Estimated by a model fitted to DFT

- monoclinic YTaO₄(001) on rhombohedral NaRhO₂(0001): surrogate r²SCAN+rVV10 work of separation per unit area 0.8 J m⁻²
- orthorhombic Sr₂Ta₂O₇(010) on tetragonal BaSrTi₂O₆(100) [perovskite (110)]: surrogate r²SCAN+rVV10 work of separation per unit area 1 J m⁻²
- anti-ThCr2Si2-type Gd₂BiO₂(001) on rhombohedral Ca₂AsI(10-14): surrogate r²SCAN+rVV10 (remark: this method failed a lab check: work of separation) work of separation per unit area 0.9 J m⁻²
- Pb(111) on PdCoO2(01−12) (delafossite structure): surrogate r²SCAN+rVV10 (remark: this method has passed no lab check, and failed one on pairs that react) interface separation energy 1.2 J m⁻²
- I4/m Nb21S8(110) on Cmcm Hf3AlN(001): surrogate r²SCAN+rVV10 work of separation per unit area 4.4 J m⁻²
- monoclinic Cu₂GeS₃(010) on tetragonal SrMoO₄(112): surrogate r²SCAN+rVV10 work of separation per unit area 0.5 J m⁻²
- B2 VTc(110) on orthorhombic ScAlN₂(010) [wurtzite (10-10)]: surrogate r²SCAN+rVV10 (remark: this method failed a lab check: work of separation) work of separation per unit area 2.7 J m⁻²
- cubic LuS(100) on hexagonal TaB₂(10-11): surrogate r²SCAN+rVV10 work of separation per unit area 1.9 J m⁻²
- Fm-3m TiC(100) on Pnma YF3(010): surrogate r²SCAN+rVV10 (remark: this method failed a lab check: work of separation) work of separation per unit area 0.4 J m⁻²
- cubic GaAs(110) on orthorhombic ZrGeTe₄(010): surrogate r²SCAN+rVV10 work of separation per unit area 0.3 J m⁻²
- cubic La(110) on cubic LaRu₂(110): surrogate r²SCAN+rVV10 work of separation per unit area 3.3 J m⁻²
- Sc(0001)/ZnWO₄(010): surrogate r²SCAN+rVV10 (remark: this method failed a lab check: a work of adhesion's change between two substrates) interface separation energy 3.3 J m⁻²
- Mg(0001)/rutile-type SiO₂(110): surrogate r²SCAN+rVV10 (remark: this method failed a lab check: a work of adhesion's change between two substrates) interface separation energy 1 J m⁻²
- cubic Fe₄N(110) on orthorhombic Ti₆Ge₅(010): surrogate r²SCAN+rVV10 work of separation per unit area 3.9 J m⁻²
- orthorhombic Y₃Ge₄(001) on rhombohedral Sr₂NI(0001): surrogate r²SCAN+rVV10 (remark: this method failed a lab check: work of separation) work of separation per unit area 0.5 J m⁻²
- orthorhombic W₂C(111) on L10 NbIr(100): surrogate r²SCAN+rVV10 work of separation per unit area 5.2 J m⁻²
- Pb(111)/OsO₂(101): surrogate r²SCAN+rVV10 (remark: this method has passed no lab check, and failed one on pairs that react) interface separation energy 1.1 J m⁻²
- cubic InAs(110) on cubic CsH(110): surrogate r²SCAN+rVV10 work of separation per unit area 1.1 J m⁻²
- Fm-3m Fe3Si(110) on Fm-3m HoS(100): surrogate r²SCAN+rVV10 work of separation per unit area 2.1 J m⁻²
- L12 HfIr₃(111) on hexagonal Ti₂AlC(0001): surrogate r²SCAN+rVV10 work of separation per unit area 5.7 J m⁻²
- hexagonal Ti(10-10) on cubic CaS(100): surrogate r²SCAN+rVV10 (remark: this method failed a lab check: work of separation) work of separation per unit area 1.4 J m⁻²
- pyrite-type PdSb₂(110) on rhombohedral BiAlO₃(11-20): surrogate r²SCAN+rVV10 (remark: this method failed a lab check: work of separation) work of separation per unit area 1 J m⁻²
- antifluorite Ir₂P(110) on orthorhombic Nb₂B₃(010): surrogate r²SCAN+rVV10 work of separation per unit area 4.5 J m⁻²
- rhombohedral SrCN₂(01-12) on trigonal MgAl₂C₂(10-11): surrogate r²SCAN+rVV10 work of separation per unit area 1 J m⁻²